Surrogate-model predictions for known or invented materials:

compound	symmetry	case	functional	remark	result
C15H19NO3S	P-1	-	ML-r2SCAN+rVV10	-	CBM effective mass 7.9 m₀
Ba3Mo2O9	P63/mmc	-	ML-r2SCAN+U	-	CBM effective mass 3.5 m₀
1L-Sb₂Te₃ supported on zinc(0001)	-	-	ML-r2SCAN+rVV10	-	unrelaxed work of separation W_sep 0.49 J m⁻²
amorphous zinc aluminum oxide (Al/(Zn+Al) = 0.24)	-	-	ML-r2SCAN	a learned potential made the glass	zero-frequency dielectric constant 11.0
Pm-3m SrTiO3(100) on Cmce LaOS(110)	-	-	ML-r2SCAN+rVV10 with HSE06 band edges	-	valence band offset of SrTiO₃ with respect to LaOS -2.56 eV
Fm-3m NdSb(100) on Pna21 ZnCl2(100)	-	-	ML-r2SCAN+rVV10 with HSE06 band edges	this method failed a lab check; 4f levels left out	Schottky barrier Φn 1.76 eV
BaNiGe	Pnma	(100) surface	ML-RPBE	-	nitrogen adsorption energy calculated with the RPBE functional 0.03 eV
fcc copper(111)/cubic calcium sulfide (100) Schottky contact, fit 2	-	-	ML-r2SCAN+rVV10 with HSE06 band edges	this method failed a lab check	Schottky barrier Φn 0.88 eV